Estimates from a network trained on simulations for possibly hypothetical materials (not calculations)

## Hf₆Ta₂TiCoRu (#189)
ML-DFT (r2SCAN) results
absorptive part of the interband relative permittivity at 0.5 eV: 90